ML estimates for real and hypothetical materials:

* RhLaN<sub>2</sub> in P6<sub>3</sub>: ML-DFT-r2SCAN unscreened plasma frequency 1.84 eV
* CsCrP2Se7 in C2: ML-DFT-r2SCAN hole effective mass m<sub>h</sub>* 3.6 m0
* Y<sub>9</sub>Mo<sub>3</sub>N<sub>2</sub> in P-3m1: ML-DFT-r2SCAN B<sub>0</sub> 76 GPa
* ThY$_6$KON$_7$ in P4/mmm, #123: ML-r²SCAN+rVV10 B<sub>0</sub> 137 GPa
* Hf<sub>2</sub>Co<sub>3</sub>Ge<sub>2</sub>Pd<sub>20</sub> in Im-3m: ML-DFT-r2SCAN unscreened plasma frequency 2.74 eV
* Gd<sub>4</sub>Sb<sub>3</sub>AsS<sub>12</sub> in P-1, evaluated at temperature T = 300 K: ML-DFT-r2SCAN monoisotopic lattice thermal conductivity 0.95 W/m-K
* a-ZrO<sub>2</sub>–Mg<sub>3</sub>Si interface, with 4.5 O/nm² at the interface: ML-DFT-r2SCAN (remark: a learned potential made the glass; this method failed a lab check) effective work function (EWF) 3.48 eV
* La<sub>3</sub>SbO<sub>7</sub> in Cmcm: ML-DFT-r2SCAN hole effective mass m<sub>h</sub>* 2.01 m0
* (111)-oriented LiSrO surface in P4/nmm: ML-DFT-r2SCAN electron work function 2.03 eV
* La<sub>6</sub>Y<sub>9</sub>In<sub>5</sub>O<sub>30</sub> in P1: ML-DFT-r2SCAN electronic part of the relative permittivity (ε<sub>el</sub>) 4.18
* LiTlZn<sub>2</sub>O<sub>4</sub> in Pmn2<sub>1</sub>: ML-DD-r²SCANH with spin-orbit coupling estimated bandgap energy 2.40 eV
* (001)-oriented NaZn<sub>3</sub>Ga surface in Cmcm: ML-DFT-r2SCAN electron work function 3.47 eV
* C<sub>13</sub>H<sub>14</sub>N<sub>4</sub>O<sub>4</sub> in P-1: ML-r²SCAN+rVV10 electron band mass 8.5 m0
* ScGaTe<sub>3</sub> in Cmc2<sub>1</sub>, point defect V<sub>Te</sub>: ML-DD-RSH-CAM (remark: further charges may be stable) transition level ε(0/-) measured from the VBM 0.91 eV
* PtO<sub>2</sub> (100) (Pnnm)/In<sub>4</sub>Te<sub>3</sub> (010) (Pnnm) heterostructure: ML-r²SCAN+rVV10 with HSE06 band edges valence band lineup (film measured from the substrate) -1.15 eV
* a-HfO<sub>2</sub>–Cu<sub>3</sub>Mg interface: ML-DFT-r2SCAN (remark: a learned potential made the glass; this method failed a lab check) effective work function (EWF) 3.58 eV